Machine-learning estimates for materials that may not exist (not simulated directly):

[ML-r2SCAN+rVV10] orthorhombic SrIn2Te2Se2 (#66): pressure coefficient of the band gap dE_g/dP = -23 meV/GPa
[ML-DFT (r2SCAN)] orthorhombic Ti3ZnNb (#63): position of the reflectivity dip = 447 nm
[ML-r2SCAN+rVV10] CsGdIn2S7 (P-1): F_vib including zero-point energy at 298 K = -24 meV atom⁻¹
[ML-r2SCAN+U] monoclinic Rb3Mn4CoO14 (#14): elastic constant C44 = 15.4 GPa
[ML-DFT (r2SCAN)] monoclinic Na2MoO5 (#15): largest magnetic moment from the spin density integrated over an atomic sphere = 0.63 μ_B
[ML-DFT (r2SCAN)] hexagonal Ta2AuDy (#194): E_form (SOC) = -0.23 eV/atom
[ML-DFT (r2SCAN)] tetragonal YCu4W8 (#139): saturation magnetic polarisation J_s = 0.026 T
[ML-r2SCAN+rVV10 shifted to the HSE06 gap] monoclinic LiGaI2Cl2 (#15): refractive index n (λ → ∞) = 1.89
[ML-r2SCAN+rVV10] hexagonal Gd6NiO2 (#189): largest intraband plasma frequency = 2.51 eV
[ML-DFT (r2SCAN)] orthorhombic Ga3Ir (#65): density of states at the Fermi energy = 0.334 per eV per atom
[ML-DFT (r2SCAN)] Y5MgPd6 (Immm): B/G ratio = 3.14
[ML-DFT (r2SCAN)] monoclinic Li2RuNbO6 (#7): E_form (SOC) = -2.14 eV/atom
[ML-DFT (r2SCAN)] monoclinic Mn3Rh4Zn (#10): spectral width of the indefinite-permittivity range = 0.000 eV
[ML-r2SCAN+rVV10] orthorhombic MnHfTe3 (#63): F_vib including zero-point energy at 600 K = -217 meV atom⁻¹
[ML-r2SCAN+U shifted to the HSE06 gap] Cs3UNb2Se9 (P-3m1): estimated excess of the optical onset over the energy gap = 0.113 eV
[ML-r2SCAN+rVV10] tetragonal MgBa4Te5 (#119): estimated smallest valence-to-conduction band separation at the same k-point = 1.91 eV
[ML-r2SCAN+rVV10] CaF2(110) (Fm-3m) deposited on MoS2(0001) (R3m): dipole-induced potential shift at the interface = -0.07 eV
[ML-hybrid DFT (HSE06)] C13H21Br2FN2Mg (P-1): estimated smallest valence-to-conduction band separation at the same k-point = 4.22 eV
[ML-r2SCAN+U shifted to the HSE06 gap] tetragonal Pb2MnO4 (#139): refractive index n (λ → ∞) = 2.70
[ML-DFT (r2SCAN)] monoclinic MoPO4 (#14): cohesive energy of the solid = 5.55 eV/atom
[ML-DFT (r2SCAN)] pyrochlore Lu2Ru2O7: volume-specific absorption cross-section σ_abs/V of a small sphere in H₂O (400–700 nm) = 7.71 μm²/μm³
[ML-r2SCAN+rVV10 with HSE06 band edges] P21/m ZrS3(001) on C2/c As2S3O10(100): conduction band lineup (ZrS3 measured from As2S3O10) = -1.03 eV
[ML-DFT (r2SCAN)] orthorhombic rubidium barium phosphate (#33), evaluated at temperature T = 300 K: heat-capacity-weighted anharmonic linewidth (% of frequency) = 4.67
[ML-r2SCAN+U+rVV10] triclinic Rb2CoMnCl6 (#2): electron DOS effective mass = 9.0 mₑ
[ML-r2SCAN+rVV10] tetragonal CsLiCa2Sb2 (#99): m_h* (ab plane) = 1.85 mₑ
[ML-DFT (r2SCAN)] triclinic BaCaFe2As2F2 (#2): elastic constant C66 = 37.2 GPa
[ML-DFT (r2SCAN)] tetragonal LaRhSbO (#129): spectral width of the indefinite-permittivity range = 0.412 eV
[ML-hybrid DFT (HSE06)] cubic Cs2LiCuF6 (#225): estimated smallest valence-to-conduction band separation at the same k-point = 3.79 eV
[ML-r2SCAN+rVV10] triclinic VReMo11Se16 (#1): imaginary part of the dielectric function at 633 nm = 9.0
[ML-r2SCAN+rVV10] rhombohedral Gd2CaZn2Ge2 (#166): interband imaginary permittivity ε″ at 1.5 eV = 19.1
[ML-r2SCAN+rVV10 shifted to the HSE06 gap] C24H20TlN10O6 (P-1): estimated excess of the optical onset over the energy gap = 0.061 eV
[ML-DFT (r2SCAN)] rhombohedral LaPdPt4Ge2 (#166): elastic constant C13 = 108 GPa